Estimated by a model fitted to DFT

zinc-blende GaP, +1 state of Au_i
functional: ML-estimated HSE06
migration barrier: 0.54 eV

TiO2 (P42/mnm), diffusing Se interstitials, q = +2, rutile
functional: ML-estimated r2SCAN
energy barrier for diffusion (excluding formation): 1.06 eV

LaAlO3 (R-3c), interstitial Re atoms with charge +3, rhombohedral
functional: ML-estimated r2SCAN
kinetic barrier to long-range diffusion: 2.18 eV

Al2O3 (C2/m), C migration by the interstitial mechanism, θ-phase, charge +4
functional: ML-predicted HSE06
migration barrier: 1.6 eV